CaMoO6Te [P-42_1m, no. 113] by ML-r2SCAN+rVV10 and r2SCAN -> conduction-band polaron binding energy 258 meV